Values estimated by a neural network.

When amorphous Sn90Al10 oxynitride with 6% N is calculated with ML-r2SCAN with HSE06's shift (remark: a learned potential made the glass; this method failed a lab check), the n(633 nm) is 2.101.

We ran ML-r²SCAN on Ba4Mg3Au [Pmm2] and found that its volume-normalized absorption cross section of a small nanosphere in water (400–700 nm) is 39.1 μm²/μm³.

When Y2Ru [I4/mmm] is calculated with ML-r²SCAN, the v_l is 4.13 km/s.

We ran ML-r2SCAN+U on Bi2NiSnO6 [P21/c] and found that its average sound velocity is 3.02 km/s.

We ran ML-r2SCAN+U on Ti7Si4O16 [P21/c] and found that its net spin moment is 0.001 Bohr magnetons per atom.

When PbAuYSe3 [Cmcm] is calculated with ML-r2SCAN shifted to the HSE06 gap, the direct absorption onset at α = 1 μm⁻¹ is 1.96 eV.

When Y3PtIn5 [P-62m] is calculated with ML-r²SCAN, the interband ε_2 at 1.25 eV is 25.4.

When Be4Ti3O10 [I4/mmm] is calculated with ML-r²SCAN, the highest LO frequency of the IR-active modes is 1055 cm⁻¹.

We ran ML-HSE on AgTlTiO3 [Cmcm] and found that its estimated min. direct gap is 2.99 eV.

When N on the O site in Tl3NbO4 [Pmn21] is calculated with ML-r2SCAN, against HSE06's band edges, the ionisation energy of the defect's deepest level with respect to the closer band edge is 0.84 eV.

We ran ML-r2SCAN+rVV10 on rhombohedral As(0001) on a fcc Au(111) substrate and found that its contact potential difference Φ(As) − Φ(Au) is -0.80 eV.

We ran ML-r²SCAN on GdZn6Cd2HgW8 [R-3m] and found that its elastic stiffness C12 is 109 GPa.